Estimates only: a machine-learned model predicted what each named method would give, and no value below is a calculation or measurement. Some random noise has been added.

At the ML-predicted HSE06 level, the E$_b$ for neutral pair from neutral constituents (positive means attraction) for Mg on Ge's site next to S on Si's site in zinc-blende SiGe (F-43m, an ordered alloy) is about 2.8 eV.
Within ML-predicted r2SCAN, the relaxed work of separation for the TiN(001)/Zr-terminated SrZrO3(010) stack with S impurities at 4.5e14 cm⁻² between the layers (remark: not checked against measurements) comes to 0.1 J m⁻².
The table lists the ML-predicted r2SCAN interface segregation energy for a substitutional Zn atom at the Si(001) face beneath a layer of TaAl3 (remark: an idealized interface) as about -2.0 eV.
ML-predicted HSE06 | the Y–Zn complex (Y_Ge–Zn_i) in Ge | pair binding energy for neutral defects (energy cost of separating the pair) | about 3.3 eV
For Cd(0001) on MoSi2(110) with 3.8e14 atoms/cm² of Zr where the two meet (remark: this method has passed no lab check, and failed one on pairs that react), ML-predicted r2SCAN+rVV10 gives the work of separation as 1.93 J m⁻².
The ML-predicted HSE06 prediction for the binding energy of the added interstitial of the complex formed when Ag at an interstitial site joins a vacancy with three S on neighbouring lattice sites in diamond-cubic Ge (Fd-3m) (remark: all defects neutral) is 2.1 eV.
Going by ML-predicted r2SCAN+rVV10, the relaxed work of adhesion for the Ni(001)/baddeleyite-structured HfO2(001) stack with 1.1e15 P atoms per square centimetre between the layers (remark: this method failed a lab check: a work of adhesion's change between two substrates) should be 0.91 J m⁻².
The binding energy (positive if they attract) (between neutral defects) obtained with ML-predicted HSE06 for a complex of Ca on a lattice site and Ti on a lattice site (Ca_C–Ti_C) in carbon (No. 227) is about 2.5 eV.
The overall binding energy obtained with ML-predicted HSE06 for a monovacancy with two P and two As substituted in its first shell in diamond cubic Si (Fd-3m) (remark: all defects neutral) is 7.1 eV.
For Na on the In site complexed with a W interstitial defect (Na_In–W_i) in bixbyite indium oxide (Ia-3), we find the ML-predicted HSE06 pairing energy (neutral pair from neutral constituents, energy released on pairing) to be 6.0 eV.
The ML-predicted HSE06 number for the complex binding energy (neutral defects, > 0 is attractive) of substitutional beryllium on the germanium site neighboring the silver interstitial in zinc-blende Si0.5Ge0.5 (atomically ordered alloy) is 1.3 eV.
Turning to ruthenium incorporated on the silicon sublattice next to zinc incorporated on the germanium sublattice in zinc-blende Si₀.₅Ge₀.₅ (alloy with ordered site occupancy), the ML-predicted HSE06 association energy for neutral pair from neutral constituents (positive = bound) amounts to 0.7 eV.
Evaluating the binding energy (positive if they attract) (between neutral defects) for Ca on Ge's site next to interstitial Li in zinc-blende SiGe (F-43m, an ordered alloy) with ML-predicted HSE06 gives 1.9 eV.
In the ML-predicted r2SCAN description of the N-on-Si substitution at the buried interface of Sc2Pt-covered Si(001) (remark: an idealized interface), the segregation energy (negative when the best interface site is more stable than a site inside the semiconductor) is -2.8 eV.
In this work, the interfacial dopant segregation energy for a single Ta interstitial at the interface between PtSn2 and Si(001) (remark: an idealized interface) at the ML-predicted r2SCAN level is about -1.7 eV.
The ML-predicted HSE06 binding energy (positive if they attract) (between neutral defects) for the complex formed by a Ga monovacancy and an interstitial Mn atom in zinc-blende gallium antimonide is about 2.3 eV.
For the Si(O)–Si(O) center in cuprite (cuprous oxide), the association energy for neutral pair from neutral constituents (energy cost of separating the pair) expected from ML-predicted HSE06 is 0.11 eV.
